Neural-network predictions for materials that may not exist (not simulated directly).

| Formula | Symmetry | Case | Theory | Result |
|---|---|---|---|---|
| SrMnFeSnO7 | Pm | at 300 K | ML-r2SCAN+U | lattice thermal conductivity without isotope scattering 5.7 W/mK |
| Ba2Ag2Te3 | R-3m | temperature: 300 | ML-DFT (r2SCAN) | direction-averaged phonon thermal conductivity of the isotopically pure crystal at 300 K from the Boltzmann transport equation with r2SCAN 0.73 W/mK |
| KCuHfSeS2 | Cmcm, no. 63 | at 300 K | ML-r2SCAN+rVV10 | lattice thermal conductivity without isotope scattering 2.71 W/mK |
| Be4B6O13 | I-43m, no. 217 | - | ML-DFT (r2SCAN) | direction-averaged phonon thermal conductivity of the isotopically pure crystal at 300 K from the Boltzmann transport equation with r2SCAN 68 W/mK |
| Na4Be3HgAs4 | I-4m2, no. 119 | temperature: 300 | ML-r2SCAN+rVV10 | direction-averaged phonon thermal conductivity of the isotopically pure crystal at 300 K from the Boltzmann transport equation with r2SCAN 2.15 W/mK |
| PrP3O9·5H2O | P-1, no. 2 | at 300 K | ML-r2SCAN+rVV10 | lattice thermal conductivity without isotope scattering 1.67 W/mK |
| Rb3As2F9 | C2/c, no. 15 | at 300 K | ML-r2SCAN+U | lattice thermal conductivity without isotope scattering 0.56 W/mK |
| Ba3Cd2Si2SnAs8 | Imm2, no. 44 | temperature: 300 | ML-r2SCAN+rVV10 | direction-averaged phonon thermal conductivity of the isotopically pure crystal at 300 K from the Boltzmann transport equation with r2SCAN 1.07 W/mK |
| MgCdTe2 | Pm, no. 6 | at 300 K | ML-r2SCAN+rVV10 | lattice thermal conductivity without isotope scattering 3.9 W/mK |
| Ba8Fe3Ni2O14 | I-4m2, no. 119 | at 300 K | ML-DFT (r2SCAN) | lattice thermal conductivity without isotope scattering 2.13 W/mK |
| Mg2Ga4HgSe3S4 | R3, no. 146 | at 300 K | ML-r2SCAN+rVV10 | lattice thermal conductivity without isotope scattering 2.91 W/mK |
| Y4O7 | P-1 | at 300 K | ML-DFT (r2SCAN) | lattice thermal conductivity without isotope scattering 5.7 W/mK |